Pm-3m TbMg(110) on F-43m SiGe(110) / ML-r2SCAN+rVV10 with HSE06 band edges (remark: this method failed a lab check; 4f levels left out) / n-type barrier height: 0.62 eV
Ga$_{0.28}$As$_{0.05}$Te$_{0.55}$S$_{0.12}$ glass / ML-r2SCAN+D3 (remark: a learned potential made the glass) / energy of formation: -0.21 eV atom⁻¹
Rb2HfO3 [Cmcm], (100) surface / ML-r2SCAN+rVV10 / E$_{vac}$ − E$_{VBM}$: 3.55 eV
Mg3ZnN3 [Cmcm], (001) surface / ML-r²SCAN / work function Φ: 4.19 eV
1L-GeS/ZrC(100) / ML-r2SCAN+rVV10 / work per unit area to rigidly separate the interface: 1.03 J m⁻²
amorphous La0.6Sc0.4O1.5 on GaN / ML-r2SCAN with hybrid band edges (remark: a learned potential made the glass; this method failed a lab check) / conduction band offset (CBO, the insulator relative to the semiconductor): 1.73 eV
Al$_{0.8125}$Ga$_{0.1875}$Sb/GaAs$_{0.5}$Sb$_{0.5}$ heterostructure, strained to InP (001) / ML-HSE06 + spin-orbit coupling (remark: this method failed a lab check) / VBO (first layer relative to the second layer): 0.11 eV
Os4Sb9As3 [R3] / ML-r²SCAN / bulk modulus K: 119 GPa
InC$_2$ [Immm, #71] / ML-r²SCAN / electron-phonon resistivity at 300 K: 9.1 μΩ·cm
Ca$_2$As$_5$Ge$_3$ [P4mm, #99] / ML-r2SCAN+rVV10 / bulk modulus K: 56 GPa
CaBrBi [P6$_3$mc, #186], $\mathrm{Br_{Ca}}$ / ML-r2SCAN+rVV10 with HSE06 band edges (remark: further charges may be stable) / (0/1-) level relative to the valence band maximum: 0.07 eV
bcc Na(110)/Heusler Co$_2$MnSn(111) interface / ML-r2SCAN+rVV10 (remark: this method failed a lab check) / interface separation energy: 1.51 J m⁻²
trigonal MgCl$_2$(0001)/cubic ZnSe(111)A stack / ML-r2SCAN+rVV10 with HSE06 band edges / VBO (film relative to the substrate): -3.87 eV
CrGeTeO8 [C2221], Te on Ge's site / an ML model of the study of a defect (r2SCAN, against HSE06's band edges) (remark: further charges may be stable) / defect formation energy E$_f$ (E$_F$ at midgap, most favorable chemical potentials): 0.61 eV
AgInGeTe$_4$ [I$\bar{4}$, #82], $\mathrm{P_{Ge}}$ / ML-HSE06 (remark: further charges may be stable) / (1+/0) level relative to the valence band maximum: 0.88 eV
Sr4Sc6Mn5Si4Ge6 [P4/nmm], (111) surface / ML-r²SCAN / work function Φ: 3.41 eV